Estimates from a network trained on simulations for known or invented materials (not calculations):

With ML-r2SCAN+rVV10, we obtain for the bismuth selenide monolayer/tantalum nitride (100) interface an unrelaxed work of separation W_sep of 2.72 J/m2.
Calculations on monolayer HfS2 on Ir(100) with ML-r2SCAN+rVV10 yield an unrelaxed work of separation W_sep of 2.03 J/m2.
With ML-r2SCAN+rVV10, we obtain for monolayer WSi2N4 on TaC(100) an unrelaxed work of separation W_sep of 0.44 J/m2.
Calculations on the tin disulfide monolayer/graphite interface with ML-r2SCAN+rVV10 yield an unrelaxed work of separation W_sep of 0.28 J/m2.
Calculations on the tin monoxide monolayer/zirconium ditelluride interface with ML-r2SCAN+rVV10 yield an unrelaxed work of separation W_sep of 0.21 J/m2.
Calculations on the arsenene monolayer/niobium nitride (100) interface with ML-r2SCAN+rVV10 yield an unrelaxed work of separation W_sep of 1.36 J/m2.
Calculations on the palladium diselenide monolayer/cobalt disilicide (110) interface with ML-r2SCAN+rVV10 yield an unrelaxed work of separation W_sep of 2.53 J/m2.
With ML-r2SCAN+rVV10, we obtain for the zirconium nitride chloride monolayer/zinc (0001) interface an unrelaxed work of separation W_sep of 0.31 J/m2.
With ML-r2SCAN+rVV10, we obtain for the bismuth telluride monolayer/purple plague (111) interface an unrelaxed work of separation W_sep of 0.73 J/m2.
With ML-r2SCAN+rVV10, we obtain for monolayer WSi2N4 on Au(100) an unrelaxed work of separation W_sep of 0.50 J/m2.
With ML-r2SCAN+rVV10, we obtain for the α-In2Se3 monolayer (octahedral indium down)/magnesium (0001) interface an unrelaxed work of separation W_sep of 3.43 J/m2.
With ML-r2SCAN+rVV10, we obtain for the tin monosulfide monolayer/dicalcium nitride interface an unrelaxed work of separation W_sep of 2.32 J/m2.
With ML-r2SCAN+rVV10, we obtain for monolayer MoS2 on Mg(10-10) an unrelaxed work of separation W_sep of 0.66 J/m2.
Calculations on the germanium monosulfide monolayer/indium (001) interface with ML-r2SCAN+rVV10 yield an unrelaxed work of separation W_sep of 0.46 J/m2.
Calculations on the indium monoselenide monolayer/chromium (110) interface with ML-r2SCAN+rVV10 yield an unrelaxed work of separation W_sep of 4.02 J/m2.
With ML-r2SCAN+rVV10, we obtain for the germanium monosulfide monolayer/tin (101) interface an unrelaxed work of separation W_sep of 0.46 J/m2.
Calculations on the WSi2N4 monolayer/tantalum nitride (110) interface with ML-r2SCAN+rVV10 yield an unrelaxed work of separation W_sep of 1.11 J/m2.
Calculations on the lead iodide monolayer/rhenium (0001) interface with ML-r2SCAN+rVV10 yield an unrelaxed work of separation W_sep of 0.68 J/m2.
Calculations on the WSSe monolayer (S side down)/zinc (0001) interface with ML-r2SCAN+rVV10 yield an unrelaxed work of separation W_sep of 0.45 J/m2.
With ML-r2SCAN+rVV10, we obtain for monolayer SnS on NiSi2(110) an unrelaxed work of separation W_sep of 0.62 J/m2.
Calculations on the hafnium diselenide monolayer/1T-TaS2 interface with ML-r2SCAN+rVV10 yield an unrelaxed work of separation W_sep of 0.27 J/m2.
With ML-r2SCAN+rVV10, we obtain for the tin disulfide monolayer/tantalum diselenide interface an unrelaxed work of separation W_sep of 0.24 J/m2.
With ML-r2SCAN+rVV10, we obtain for the phosphorene monolayer/rhodium ditelluride interface an unrelaxed work of separation W_sep of 0.34 J/m2.
Calculations on the tin monoxide monolayer/titanium ditelluride interface with ML-r2SCAN+rVV10 yield an unrelaxed work of separation W_sep of 0.22 J/m2.
Calculations on the zirconium trisulfide monolayer/ruthenium (10-10) interface with ML-r2SCAN+rVV10 yield an unrelaxed work of separation W_sep of 4.43 J/m2.
Calculations on the MoSSe monolayer (S side down)/titanium ditelluride interface with ML-r2SCAN+rVV10 yield an unrelaxed work of separation W_sep of 0.28 J/m2.
With ML-r2SCAN+rVV10, we obtain for the platinum disulfide monolayer/titanium (10-10) interface an unrelaxed work of separation W_sep of 6.89 J/m2.
Calculations on monolayer SnO on IrO2(110) with ML-r2SCAN+rVV10 yield an unrelaxed work of separation W_sep of 2.11 J/m2.
With ML-r2SCAN+rVV10, we obtain for monolayer ZrS3 on VTe2 an unrelaxed work of separation W_sep of 0.30 J/m2.
With ML-r2SCAN+rVV10, we obtain for monolayer α-In2Se3 (tetrahedral In down) on HfN(100) an unrelaxed work of separation W_sep of 2.12 J/m2.
With ML-r2SCAN+rVV10, we obtain for monolayer MoS2 on Hf(10-10) an unrelaxed work of separation W_sep of 3.59 J/m2.
With ML-r2SCAN+rVV10, we obtain for the hafnium diselenide monolayer/tin (100) interface an unrelaxed work of separation W_sep of 0.40 J/m2.